- Ba4CaAu2O8 in I4/mmm: ML-r²SCAN hole-polaron binding energy E_b 171 meV